Estimated by a model fitted to DFT

Within estimated r2SCAN+rVV10, Pt2Te3(0001) (R-3m)/MgO2H2(0001) (P-3m1) (remark: this method failed a lab check: work of separation) is found to have a work of separation (WoS) of 0.24 J/m^2.

Fe(111) (Im-3m)/Th(111) (Fm-3m) was studied in estimated r2SCAN+rVV10, where its work of separation (WoS) equals 4.04 J/m^2.

Cu(100) (Fm-3m)/GeS(100) (Pnma) was studied in estimated r2SCAN+rVV10 (remark: this method failed a lab check: work of separation), where its work of separation (WoS) equals 1.3 J/m^2.

V2C(110) (Pbcn)/Os(0001) (P6_3/mmc) was studied in estimated r2SCAN+rVV10, where its work of separation (WoS) equals 5.63 J/m^2.

Within estimated r2SCAN+rVV10, Ni3Si(100) (Pm-3m)/NiSi3P4(100) (I-42m) (remark: this method failed a lab check: work of separation) is found to have a work of separation (WoS) of 3.83 J/m^2.

Within estimated r2SCAN+rVV10, Ti3Ge(110) (I-4)/TbHg(110) (Pm-3m) is found to have a work of separation (WoS) of 2.56 J/m^2.

Within estimated r2SCAN+rVV10, TaIr3(100) (Pm-3m)/Ti(0001) (P6_3/mmc) is found to have a work of separation (WoS) of 6.56 J/m^2.

Within estimated r2SCAN+rVV10, R-3m MoB2(10-14) on I4/mmm Gd2BiO2(103) is found to have a work of separation (WoS) of 1.77 J/m^2.

Within estimated r2SCAN+rVV10, Li(110) on W2B(101) (CuAl2 structure) (remark: this method has passed no lab check, and failed one on pairs that react) is found to have an interfacial cleavage energy of 2.6 J/m^2.

Within estimated r2SCAN+rVV10, TbHg(100) (Pm-3m)/MgGeP2(001) (I-42d) (remark: this method failed a lab check: work of separation) is found to have a work of separation (WoS) of 2.94 J/m^2.

Within estimated r2SCAN+rVV10, Bi(01-12) (R-3m)/PtCoO2(0001) (R-3m) is found to have a work of separation (WoS) of 3.7 J/m^2.

LaCd(110) (Pm-3m)/Ru(10-11) (P6_3/mmc) was studied in estimated r2SCAN+rVV10, where its work of separation (WoS) equals 3.47 J/m^2.